# A fitted model's guesses for real and hypothetical materials

Within ML-r²SCAN, NbZn3 on 4H-SiC(000-1) is found to have an interface energy per unit area of 1.71 J/m².
Within ML-r²SCAN, α-Ga2O3(11-20) with a V overlayer is found to have an interface energy per unit area of -3.83 J/m².
ZnS(001) with a ScSb overlayer was studied in ML-r²SCAN, where its interface energy per unit area equals -0.43 J/m².
AlSb(110) with a Ca overlayer was studied in ML-r²SCAN, where its interface energy per unit area equals -2.24 J/m².
Within ML-r²SCAN, YGe on diamond(111) is found to have an interface energy per unit area of 2.97 J/m².
β-Ga2O3(001) with a Co2Si overlayer was studied in ML-r²SCAN, where its interface energy per unit area equals 1.95 J/m².
GaAs(110) with a BeCu overlayer was studied in ML-r²SCAN, where its interface energy per unit area equals 1.36 J/m².
Within ML-r²SCAN, ZnS(001) with an Y2C overlayer is found to have an interface energy per unit area of -2.41 J/m².
Within ML-r²SCAN, AlP(110) with a PtAl2 overlayer is found to have an interface energy per unit area of 1.14 J/m².
Within ML-r²SCAN, BeTe(001) with a ZrOs2 overlayer is found to have an interface energy per unit area of 0.88 J/m².
Within ML-r²SCAN, Pd on Si(111), with segregated Al is found to have an interface energy per unit area of -3.58 J/m².
GaP(001) with a Pt3Ga overlayer was studied in ML-r²SCAN, where its interface energy per unit area equals 0.35 J/m².